These calculated values have been blurred a little, so none is exact

β-Ga2O3, Be-on-Ga substitution paired with a single O vacancy at nearest-neighbour distance
functional: approximate HSE06
reaction energy gain for Be_Ga(-1) + v_O(0) → Be_Ga–v_O(-1): 0.5 eV

wurtzite AlN (P63mc), complex of Ca in place of one Al atom and Mg on the Al site
functional: approximate HSE06
reaction energy gain for Ca_Al(-1) + Mg_Al(-1) → Ca_Al–Mg_Al(-2): -0.72 eV